Values estimated by a neural network for possibly hypothetical materials:

Task: estimate the ML-DD-r²SCANH with spin-orbit coupling result for In9B3Te4As16 (P-1).
Answer: estimated band gap 0.7 eV